ML estimates for possibly hypothetical materials (not simulated directly).

| Formula | Space group | Case | Theory | Remark | Result |
|---|---|---|---|---|---|
| Sr2Nd3InCo2Cu2O12 | P-1 | - | ML-r2SCAN shifted to the HSE06 gap | - | absorption threshold for vertical transitions at α = 1 μm⁻¹ 3.5 eV |
| Sc2Rh5SnB2 | P4/mbm | - | ML-r²SCAN | - | Im ε_inter at ħω = 2 eV 18 |
| Ti3AsSe3 | P6_3/m | - | ML-r2SCAN+rVV10 | - | DOS at EF 0.39 per eV per atom |
| NaFe6P4 | P-6m2 | - | ML-r²SCAN | - | ρλ figure of merit along the worst transport axis 55 ×10⁻¹⁶ Ω m² |
| Mn2FeSi3 | Cmmm | - | ML-r²SCAN | - | elastic modulus c66 108 GPa |
| SrLa2MgSe5 | I4/mcm | - | ML-r2SCAN+rVV10 | - | vl 4.1 km s⁻¹ |
| CsRa2CoO2 | I4/mmm | - | ML-r2SCAN shifted to the HSE06 gap | - | optical birefringence (λ → ∞) 0.13 |
| LaYO3 | R3c | Y on La's site | ML-r2SCAN, against HSE06's band edges | - | trap depth of the deepest defect level, relative to the nearest band edge 0.8 eV |
| Cs2CeSe2Cl2 | I4/mmm | - | ML-r2SCAN+rVV10 shifted to the HSE06 gap | - | linear absorption coefficient (direct transitions, 589 nm) 13 per μm |
| PtIr4Zn3 | P4/mmm | - | ML-r²SCAN | - | Im ε_inter at ħω = 1.5 eV 26 |
| amorphous Pb70Nb30 oxide | - | - | ML-r2SCAN+rVV10 | a learned potential made the glass | bond length (mean) 2.27 Å |
| Zn(0001)/baddeleyite-type HfO2(001) stack | - | - | ML-r2SCAN+rVV10 | this method failed a lab check | Young contact angle θY 81 ° |
| Pd6CdAu5 | Cmmm | - | ML-r²SCAN | - | Im ε_inter at ħω = 5 eV 4.9 |
| DyYThAs3 | Pmma | - | ML-r2SCAN+rVV10 | - | Fermi-level density of states 0.30 per eV per atom |
| MgNiO2 | P4/mmm | - | ML-r2SCAN+U | - | elastic modulus c44 130 GPa |
| LaWO4 | P2/c | - | ML-r2SCAN+U and HSE06 | - | electronic contribution to the polarizability 11 Å³ per formula unit |
| Hf3Ni2Rh | P4/mmm | - | ML-r²SCAN | - | spin polarization of the current 0 % |
| BaCoO3 | C2 | - | ML-r2SCAN+U | - | θ_Debye 378 K |
| Ba9Cu2NiBi2Rh | P-62m | - | ML-r2SCAN+rVV10 | - | minimum Drude plasma frequency over polarization directions 1.2 eV |
| Ba2CoIn | Fm-3m | - | ML-r²SCAN | - | lightness (L*) 78 |
| SrIn4Zr | Pmma | - | ML-r²SCAN | - | unscreened free-electron (Drude) plasma energy 3.3 eV |
| Cr(110)/Ta-ended TaB2(0001) stack | - | - | ML-r2SCAN+rVV10 | this method failed a lab check | Wad (capped at 2γ_metal) 5 J/m² |
| GdSc2MgC | P4/mmm | - | ML-r²SCAN | - | reflectance at the local minimum of the reflection spectrum 41 % |
| Si3O4N2H2 | Cc | - | ML-r2SCAN+rVV10 | - | m*_DOS,h 9 m0 |